Estimates, from a fitted model

Columns: ML-estimated formation energy [eV/atom]; ML-estimated bulk modulus K [gigapascals]; ML-estimated melting point [K]; ML-estimated room-temperature thermal conductivity [W/(m K)]; ML-estimated volume per atom [Å³]
Si3Fe2: -0.34, 177, 1550, 10.6, 12.12
CeSiSe4: -1.29, 42.7, 1395, 1.26, 26.6
Na3Yb3P4: -1.10, 52, 1500, 2.71, 22.7
CuOs: 0.20, 250, 1767, 52, 13.02
Mg2TaCu3O6: -2.15, 138, 1705, 2.55, 11.83
Hf2N2O: -2.47, 213, 2758, 9.7, 12.50
Ir1.08Ge0.94P0.06: -0.31, 198, 1541, 6.9, 15.16
NaTlO: -1.06, 27.6, 850, 2.10, 19.18
CuTeH8O8: -1.06, 35.3, 597, 2.16, 8.84
La3Rh22: -0.19, 183, 1989, 26.5, 16.26
CdH2: 0.17, 28.4, 452, 3.70, 12.43
Sn4Tl: -0.03, 44.5, 498, 26.3, 27.6
TaC0.891N0.099: -0.76, 342, 3631, 35.6, 11.01
Cs6Zn2Se5: -1.29, 16.2, 1011, 0.61, 39.3
Ag0.87Te0.13: -0.04, 80, 1102, 31.3, 19.10
AlBr4K: -1.67, 10.1, 545, 0.58, 34.7
CoBi: 0.10, 107, 1178, 15.9, 18.64
CsGd2MnSe2O5: -2.48, 59, 1493, 1.35, 19.64
AgH2ClO: -0.82, 29.0, 503, 0.80, 13.67
Ge4N13: 0.40, 55, 753, 20.0, 12.54
Ni17O4: -0.31, 185, 1471, 29.7, 10.43
ISO2AgF2: -1.26, 14.6, 448, 0.494, 19.41
GdFeS3: -1.45, 81, 1491, 1.63, 19.33
GdV6Pb6: -0.07, 94, 1372, 3.44, 20.1